Machine-learning estimates for materials that may not exist (not simulated directly)

When Cc Cu2SnS3(010) on Pnma SrCO3(101) is calculated with ML-r²SCAN+rVV10 with HSE06 band edges, the Ev(Cu2SnS3) - Ev(SrCO3) is 2.61 eV.

When AlWO4 (20-1) deposited on CuInS2 (110) is calculated with ML-r²SCAN+rVV10 with HSE06 band edges, the Ev(AlWO4) - Ev(CuInS2) is -1.34 eV.

When Fm-3m CaF2(110) on F-43m BeTe(110) is calculated with ML-r²SCAN+rVV10 with HSE06 band edges, the Ev(CaF2) - Ev(BeTe) is -6.02 eV.

We ran ML-r²SCAN+rVV10 with HSE06 band edges on tetragonal PbTiO3 (100) deposited on RuAl2 (111) and found that its Ev(PbTiO3) - Ev(RuAl2) is -2.97 eV.

We ran ML-r²SCAN+rVV10 with HSE06 band edges on RbH (100) deposited on ZrCoBi (110) and found that its Ev(RbH) - Ev(ZrCoBi) is -2.63 eV.

When KHgF3 (100) deposited on K2PtCl4 (201), fit 2 is calculated with ML-r²SCAN+rVV10 with HSE06 band edges, the Ev(KHgF3) - Ev(K2PtCl4) is -0.25 eV.

We ran ML-r²SCAN+rVV10 with HSE06 band edges on Fm-3m LiF(100) on Pm-3m K3AuO(100), fit 2 and found that its Ev(LiF) - Ev(K3AuO) is -5.55 eV.

We ran ML-r²SCAN+rVV10 with HSE06 band edges on Ag2O (100) deposited on cubic CdS (110) and found that its Ev(Ag2O) - Ev(CdS) is 0.51 eV.

We ran ML-r²SCAN+rVV10 with HSE06 band edges on BaSnF6 (11-20) deposited on ferroelectric orthorhombic ZrO2 (100) and found that its Ev(BaSnF6) - Ev(ZrO2) is -3.04 eV.

We ran ML-r²SCAN+rVV10 with HSE06 band edges on CdTe (110) deposited on Rb2TeCl6 (110) and found that its Ev(CdTe) - Ev(Rb2TeCl6) is 1.92 eV.

We ran ML-r²SCAN+rVV10 with HSE06 band edges on ZnSnF6 (11-20) deposited on Sr4P2O (101), fit 2 and found that its Ev(ZnSnF6) - Ev(Sr4P2O) is -5.53 eV.

When LaYO3 (100) deposited on BaHfN2 (001), fit 2 is calculated with ML-r²SCAN+rVV10 with HSE06 band edges, the Ev(LaYO3) - Ev(BaHfN2) is -3.13 eV.

We ran ML-r²SCAN+rVV10 with HSE06 band edges on GaP (110) deposited on Cu2HgSiTe4 (103) and found that its Ev(GaP) - Ev(Cu2HgSiTe4) is -0.57 eV.

When NaCl (100) deposited on AlN (10-10) is calculated with ML-r²SCAN+rVV10 with HSE06 band edges, the Ev(NaCl) - Ev(AlN) is -2.18 eV.

When Pnma CaTiO3(100) on F-43m SiGe(110) is calculated with ML-r²SCAN+rVV10 with HSE06 band edges, the Ev(CaTiO3) - Ev(SiGe) is -3.82 eV.

We ran ML-r²SCAN+rVV10 with HSE06 band edges on LaYO3 (110) deposited on TiPtSn (110) and found that its Ev(LaYO3) - Ev(TiPtSn) is -3.10 eV.

We ran ML-r²SCAN+rVV10 with HSE06 band edges on KLaS2 (10-14) deposited on cubic C (111) and found that its Ev(KLaS2) - Ev(C) is -0.54 eV.

We ran ML-r²SCAN+rVV10 with HSE06 band edges on YF3 (101) deposited on ferroelectric orthorhombic ZrO2 (100) and found that its Ev(YF3) - Ev(ZrO2) is -2.76 eV.

We ran ML-r²SCAN+rVV10 with HSE06 band edges on BaCu2O2 (001) deposited on OsAs2 (010) and found that its Ev(BaCu2O2) - Ev(OsAs2) is 0.01 eV.

We ran ML-r²SCAN+rVV10 with HSE06 band edges on P63/mmc MoTe2(0001) on P42/mnm TiO2(100), fit 3 and found that its Ev(MoTe2) - Ev(TiO2) is 2.73 eV.

We ran ML-r²SCAN+rVV10 with HSE06 band edges on F-43m GaN(100) on Pnma BaH2(001), fit 2 and found that its Ev(GaN) - Ev(BaH2) is 0.94 eV.

We ran ML-r²SCAN+rVV10 with HSE06 band edges on Fm-3m KCl(100) on I-42d CuInSe2(103) and found that its Ev(KCl) - Ev(CuInSe2) is -2.77 eV.

We ran ML-r²SCAN+rVV10 with HSE06 band edges on P42/mnm GeO2(110) on I-42m Cu2ZnGeS4(001) and found that its Ev(GeO2) - Ev(Cu2ZnGeS4) is -3.30 eV.

When PrScO3 (101) deposited on BaTiF6 (10-10) is calculated with ML-r²SCAN+rVV10 with HSE06 band edges (remark: 4f levels left out), the Ev(PrScO3) - Ev(BaTiF6) is 3.80 eV.